These calculated values have been blurred a little, so none is exact

1. polar orthorhombic HfO2, N occupying one O site as a nearest neighbour of one Ta atom in place of a host Hf atom: approximate HSE06 binding energy for all-neutral constituents 3.43 eV
2. AlN, B on interstitial sites [+3], wurtzite: approximate r2SCAN activation energy for migration (within the (0 0 1) plane) 1.39 eV
3. 2H-WSe2 in P63/mmc, nearest-neighbor pair of Cl in place of one Se atom and Cl in place of one Se atom: approximate HSE06 (remark: Cl_Se–Cl_Se(+2) has its parts in two layers) binding energy with the Fermi level at the valence band's top -0.26 eV
4. Hf0.5Zr0.5O2 in hafnia's polar orthorhombic form, with Hf and Zr in alternate (001) planes, N_O-Si_Hf pair: approximate HSE06 binding energy for all-neutral constituents 0.82 eV